A fitted model's guesses for possibly hypothetical materials:

When the In₀.₃₇₅Al₀.₆₂₅As₀.₆₈₇₅Sb₀.₃₁₂₅–In₀.₁₈₇₅Al₀.₆₂₅Ga₀.₁₈₇₅As₀.₆₈₇₅Sb₀.₃₁₂₅ heterointerface (substrate: GaSb(001)) is calculated with ML-HSE06 + SOC (remark: this method failed a lab check), the hole barrier from In₀.₃₇₅Al₀.₆₂₅As₀.₆₈₇₅Sb₀.₃₁₂₅ into In₀.₁₈₇₅Al₀.₆₂₅Ga₀.₁₈₇₅As₀.₆₈₇₅Sb₀.₃₁₂₅ is -0.06 eV.